compound & symmetry & case & theory & diffusion energy barrier [eV] \\
\hline
cadmium selenide & P6$_3$mc & vacancy-mediated Cd self-diffusion, ion charge: 2, path: the easiest & ML-HSE06 on a learned potential's paths & 0.83 \\